Estimated by a model fitted to DFT

crystal & space group & case & functional & remark & result \\
\hline
diamond cubic Si & No. 227 & substitutional boron complexed with the beryllium interstitial & ML-predicted HSE06 & shallow levels aren't counted & transition level ε(0/1−) measured from the VBM 0.96 eV \\
4H-SiC & No. 186 & $\mathrm{v_{Si}}$-mediated $\mathrm{Fe_{Si}}$ diffusion, charge state +3 & ML-HSE06 & - & migration barrier 5.27 eV \\